Estimates for ideal, clean interfaces

## Ir (100) (Fm-3m) on TiSb2 (110) (I4/mcm)
ML-r²SCAN+rVV10 results
work of separation per unit area: 4.16 J m-2

## Pnma Co2Si(001) on P63/mmc Zr3Al3C5(0001)
ML-r²SCAN+rVV10 results
work of separation per unit area: 3.07 J m-2